# A fitted model's guesses for real and hypothetical materials (not calculations)

Task: estimate the ML-hybrid DFT (HSE06) result for Nb2Ir2GaSb (I-42d).
Answer: predicted bandgap energy 0.96 eV

Task: estimate the ML-r2SCAN on a learned potential's paths result for Hf migration by the vacancy mechanism in Hf3Ta2Ge3 (P63/mcm) (path: the easiest).
Answer: migration energy barrier 2.29 eV

Q: What does ML-r2SCAN with HSE06 band edges give for LaRh2 on Ge(111) (remark: this method failed a lab check)?
A: The barrier height ΦBn is 0.52 eV.

Q: What does ML-DFT (r2SCAN) give for the (11-20) surface of Zn4Ga2Si6Ni3Rh5 (R3m)?
A: The E_surf is 1.37 J m-2.

Q: What does an ML model of a learned potential give for amorphous Si44Al24Ta18Sr14 oxide?
A: The mass density (ρ) is 3.70 g cm⁻³.

Task: estimate the ML-r2SCAN+rVV10 result for amorphous B47Hf26Ti15Ni12 oxide (remark: a learned potential made the glass).
Answer: formation energy relative to the pure elements -2.94 eV/atom

Q: What does ML-DFT (r2SCAN) give for a-Ge40Te11S49 (remark: a learned potential made the glass)?
A: The static relative permittivity is 12.4.

Task: estimate the ML-r2SCAN+U result for Sr2KMo3F12 (R-3m).
Answer: CBM effective mass 0.99 m0

Q: What does an ML model of a dielectric-dependent hybrid+SOC give for the KTa0.25Nb0.75O3/Sr0.5Pb0.5Zr0.25Sn0.75O3 heterojunction, pseudomorphic on KTaO3(001) (remark: this method failed a lab check)?
A: The conduction band offset (Sr0.5Pb0.5Zr0.25Sn0.75O3 relative to KTa0.25Nb0.75O3) is 1.77 eV.

Q: What does ML-r2SCAN+rVV10 give for a-Fe63Al5B23N9 (ρ = 2.921 g/cm³) (remark: a learned potential made the glass)?
A: The E-modulus is 315 GPa.

Task: estimate the ML-r2SCAN with HSE06 band edges result for an O vacancy defect in Bi3Al5O12 (Ia-3d) (in the growth that favours it most) (remark: further charges may be stable).
Answer: midgap formation energy 2.97 eV

Q: What does ML-DFT (r2SCAN) give for Y2Mg3GeAl4 (P-4m2)?
A: The predicted bandgap energy is 0.00 eV.